Surrogate-model predictions

compound	system	method	diffusion barrier [eV]
HfO2	interstitial I carrying total charge +3, polar orthorhombic	ML-HSE06	1.83